# Approximate values from a learned model for possibly hypothetical materials

At the ML-r2SCAN+rVV10 level, the (001) facet of VKP2Se6 [P1] (from the bulk band edges) shows an electron affinity of 4.48 eV.
According to ML-HSE06, the (010) facet of InTlLi2Br4Cl4 [Cc] (from the bulk band edges) has an electron affinity of 5.65 eV.
At the ML-HSE06 level, the (010) surface of Sr2InWO6 [P21/c] (from the bulk band edges) shows an electron affinity of 2.61 eV.
At the ML-r2SCAN+rVV10 level, the (001) facet of C11H14N4O9Zn [P-1] (from the bulk band edges) shows an electron affinity of 3.82 eV.
According to ML-r2SCAN, the (10-11) facet of PbGa2F6 [P-31m] (from the bulk band edges) has an electron affinity of 3.17 eV.
According to ML-HSE06, the (110) facet of CaGeN2 [Cmce] (from the bulk band edges) has an electron affinity of 0.97 eV.
According to ML-r2SCAN, the (001) facet of In3Tl2Al4Cl21 [P21212] (from the bulk band edges) has an electron affinity of 3.52 eV.
At the ML-HSE06 level, the (100) facet of SnSc2O5 [C2/c] (from the bulk band edges) shows an electron affinity of 1.86 eV.